Output of a DFT surrogate for possibly hypothetical materials

[ML-vdW-DF-cx] Y2SiTe7 (space group Cmm2): net magnetic moment μ = 0.000 μ_B/atom
[ML-DFT-r2SCAN] ZnIn2SnAs4 (space group I-4): inverse volume compressibility = 61 GPa
[ML-DFT-r2SCAN] HfTa₄Ga₇C₆ (space group P3m1, no. 156): DOS at the Fermi level = 0.206 per eV per atom
[ML-r2SCAN+rVV10 with HSE06 band edges] WC-type ZrTe(101̄1) on an orthorhombic Sb₂S₃(100) substrate (remark: this method failed a lab check): p-SBH = 1.16 eV
[ML-r2SCAN+U] K₂TlPaBr₆ (space group C2/m, no. 12): mh* (∥ c) = 23.6 m_e
[ML-DFT-r2SCAN] Zr₃AgSb₇ (space group Pnma, no. 62): predicted SOC-corrected band gap = 0.00 eV
[ML-DFT-r2SCAN] Hg₅Ga₂S₈ (space group Fddd, no. 70): birefringence δ = 0.091
[ML-DFT-r2SCAN] Ca₃Pd₈Ag (space group R3m, no. 160): daylight transmittance of a 10 nm film = 31.4 %
[ML-DFT-r2SCAN] Pt5ScRu4 (space group P4/mmm): C13 = 185 GPa
[ML-DFT-r2SCAN] cesium aluminate (space group Pbca, no. 61): energy separation between the two highest valence bands = 0.000 eV
[ML-DFT-r2SCAN] yttrium fluoride (space group C2, no. 5): A^U = 1.04
[ML-r2SCAN+U] Tl2CuPdO6 (space group P21/c): density ρ = 9.5 g/cm^3
[ML-DFT-r2SCAN] Sc₂Ni₂Zn₁₅ (space group R3̄m, no. 166): density ρ = 7.22 g/cm^3
[ML-DFT-r2SCAN] Sr₂IrPd₃Ge₄ (space group P4̄m2, no. 115): optical reflectivity R at 450 nm = 46.7 %
[ML-DFT-r2SCAN] Bi₂IrO₆ (space group Pc, no. 7), temp. 300 K: percentage of lattice thermal conductivity from wave-like tunnelling = 26.9
[ML-DFT-r2SCAN] Sr₄PdZn (space group C2/c, no. 15): imaginary dielectric function ε2 (interband only) at 1.25 eV = 20.6
[ML-r2SCAN+rVV10] TiN(001) coating on Ti-ended 211 MAX-type Ti₂AlN(0001) (remark: this method failed a lab check): work of adhesion (capped at twice the metal surface energy) = 2.99 J m-2
[ML-HSE06+SOC] junction between Hg₀.₀₆₂₅Mg₀.₉₃₇₅S₀.₆₂₅Te₀.₃₇₅ and In₀.₇₅Ga₀.₂₅As₀.₇₅P₀.₂₅, coherently strained to (110)-oriented InAs₀.₉₃₇₅Sb₀.₀₆₂₅: predicted band gap Eg of Hg₀.₀₆₂₅Mg₀.₉₃₇₅S₀.₆₂₅Te₀.₃₇₅ = 2.16 eV
[ML-r2SCAN+rVV10 shifted to the HSE06 gap] Cs₂HgGeSe₄ (space group I4̄2m, no. 121): threshold energy for direct absorption of 1 per micrometer = 2.71 eV
[ML-DFT-r2SCAN] Hf₂W₂C₃ (space group C2/m, no. 12): net magnetic moment μ = 0.000 μ_B/atom
[ML-DFT-r2SCAN] ClB₆C (space group Amm2, no. 38): predicted smallest direct gap = 1.91 eV
[ML-DFT-r2SCAN] TiNiTe (space group F4̄3m, no. 216): vibrational free energy at 298 K = -16 meV atom⁻¹
[ML-r2SCAN+rVV10] foordite SnNb₂O₆(100) on top of tetragonal CuAlS₂(103): interface dipole = -1.35 eV
[ML-DFT-r2SCAN] Fe₆SbAs (space group P6̄m2, no. 187): magnitude of the spin polarisation of the Fermi-level density of states = 35.8 %
[ML-r2SCAN shifted to the HSE06 gap+SOC] Cs₃Na₂NpCr₂O₁₂ (space group P2₁, no. 4): real refractive index (589 nm) = 1.91
[ML-DFT-r2SCAN] V₂FeIn₂ (space group C2/m, no. 12): lowest of the three principal unscreened plasma energies = 1.89 eV
[ML-r2SCAN+rVV10] Y₈GaTe₄Se₃ (space group R3̄m, no. 166): lowest plasmon energy = 16.3 eV
[ML-DFT-r2SCAN] CoNi₂Au (space group P4/mmm, no. 123): r.m.s. Fermi speed = 5.06 ×10⁵ m/s
[ML-r2SCAN shifted to the HSE06 gap] InBiO3 (space group R3): refractive index at 589 nm (E ⊥ c) = 2.34
[ML-r2SCAN+U and HSE06] Tl3CrF6 (space group P21/c): birefringence δ = 0.026
[ML-r2SCAN+rVV10] C12H18SrN8O10 (space group C2): electron effective mass mn* (density of states) = 9.5 m_e
[ML-DFT-r2SCAN] Ti15C14 (space group Immm): volume = 10.5 Å3/atom